{"formula": "melt-quenched amorphous Ge37S34Sn14Te15", "xc": "ML-r2SCAN with HSE06's shift", "remark": "a learned potential made the glass; this method failed a lab check", "predicted Tauc gap [eV]": 0.7}
{"formula": "melt-quenched amorphous Hf0.41Al0.33Si0.26OxNy (N/(N+O) = 0.45)", "xc": "ML-r2SCAN with HSE06's shift", "remark": "a learned potential made the glass; this method failed a lab check", "predicted Tauc gap [eV]": 4.0}
{"formula": "amorphous Ge10Si5Te59Se26", "xc": "ML-r2SCAN with HSE06's shift", "remark": "a learned potential made the glass; this method failed a lab check", "predicted Tauc gap [eV]": 0.8}
{"formula": "melt-quenched amorphous Ge32Sb36Se32", "xc": "ML-r2SCAN with HSE06's shift", "remark": "a learned potential made the glass; this method failed a lab check", "predicted Tauc gap [eV]": 0.4}
{"formula": "melt-quenched amorphous Ba0.31Al0.26Sc0.24Hf0.19O1.44", "xc": "ML-r2SCAN with HSE06's shift", "remark": "a learned potential made the glass; this method failed a lab check", "predicted Tauc gap [eV]": 5.4}
{"formula": "melt-quenched amorphous Si0.79P0.15Mg0.06O2.015", "xc": "ML-r2SCAN with HSE06's shift", "remark": "a learned potential made the glass; this method failed a lab check", "predicted Tauc gap [eV]": 7.6}
{"formula": "amorphous H89Ca11 oxide", "xc": "ML-r2SCAN with HSE06's shift", "remark": "a learned potential made the glass; this method failed a lab check", "predicted Tauc gap [eV]": 6.0}
{"formula": "melt-quenched amorphous Y0.52Ta0.28Zr0.2O1.88", "xc": "ML-r2SCAN with HSE06's shift", "remark": "a learned potential made the glass; this method failed a lab check", "predicted Tauc gap [eV]": 5.0}
{"formula": "amorphous Hf39P32W29 oxide", "xc": "ML-r2SCAN with HSE06's shift", "remark": "a learned potential made the glass; this method failed a lab check", "predicted Tauc gap [eV]": 4.3}
{"formula": "melt-quenched amorphous Al0.7Hf0.18Zr0.12O1.65", "xc": "ML-r2SCAN with HSE06's shift", "remark": "a learned potential made the glass; this method failed a lab check", "predicted Tauc gap [eV]": 5.7}
{"formula": "melt-quenched amorphous Si0.9Y0.1OxNy (N/(N+O) = 0.29)", "xc": "ML-r2SCAN with HSE06's shift", "remark": "a learned potential made the glass; this method failed a lab check", "predicted Tauc gap [eV]": 5.2}
{"formula": "melt-quenched amorphous Ge38Se38Te24", "xc": "ML-r2SCAN with HSE06's shift", "remark": "a learned potential made the glass; this method failed a lab check", "predicted Tauc gap [eV]": 0.8}
{"formula": "melt-quenched amorphous Si0.96Y0.04OxNy (N/(N+O) = 0.62)", "xc": "ML-r2SCAN with HSE06's shift", "remark": "a learned potential made the glass; this method failed a lab check", "predicted Tauc gap [eV]": 4.8}
{"formula": "melt-quenched amorphous S38Si37Te25", "xc": "ML-r2SCAN with HSE06's shift", "remark": "a learned potential made the glass; this method failed a lab check", "predicted Tauc gap [eV]": 2.0}
{"formula": "amorphous Co51Mg43Al6 oxide", "xc": "ML-r2SCAN with HSE06's shift", "remark": "a learned potential made the glass; this method failed a lab check", "predicted Tauc gap [eV]": 3.8}
{"formula": "melt-quenched amorphous Te0.8B0.2O1.9", "xc": "ML-r2SCAN with HSE06's shift", "remark": "a learned potential made the glass; this method failed a lab check", "predicted Tauc gap [eV]": 3.6}